an ML model of a dielectric-dependent hybrid+SOC gives β-AlIn0.25Ga0.75O3/β-(Al0.75In0.25)2O3, strained to β-Al0.5Ga1.5O3 (010) (remark: this method failed a lab check) a ΔEv (β-AlIn0.25Ga0.75O3 relative to β-Al1.5In0.5O3) of 0.2 eV.
an ML model of a dielectric-dependent hybrid+SOC gives AgTa0.25Nb0.75O3/KTaO3, strained to La0.5Y0.5ScO3 (001) (remark: this method failed a lab check) a ΔEv (AgTa0.25Nb0.75O3 relative to KTaO3) of 0.7 eV.
ML-r2SCAN gives Si22C13N27H38 glass (mass density 2.007 g cm⁻³) (remark: a learned potential made the glass) a total dielectric constant (electronic + ionic) of 5.3.
ML-r2SCAN predicts that Al23Si43Se34 glass (remark: a learned potential made the glass) has a total dielectric constant (electronic + ionic) of 11.